Predictions of a model fitted to DFT (not calculations).

Ca₂Ge₇O₁₆ in P4̄b2, In substituting for Ge (In_{Ge}); ML-r2SCAN with HSE06 band edges (remark: further charges may be stable); charge-state transition level (0/+1) referenced to the VBM 0.8 eV